| Compound | Functional | Remark | Conduction band discontinuity ΔEc (positive if higher in Ge) [eV] |
|---|---|---|---|
| HgCdS (12.5% Hg)/Ge interface on a (001) GaAs substrate | ML-HSE06+SOC | this method failed a lab check | 0.59 |